# Output of a DFT surrogate for known or invented materials

Calculations on the iridium monosilicide/Ga2AsSb(001) interface with ML-r²SCAN yield an interface energy of 1.15 J/m².